Rough figures, taken from calculations and perturbed at random

approximate HSE gives a Nb-on-Hf substitution neighboring a Ba-on-Hf substitution (Nb_Hf–Ba_Hf) in monoclinic HfO2 (P21/c) (remark: the host may rearrange around Ba_Hf–Nb_Hf(+2); a lower state of Ba_Hf–Nb_Hf(+2) may be missing; the host may rearrange around Ba_Hf–Nb_Hf(+1)) a (2+/+) double donor level above the valence band of 0.4 eV.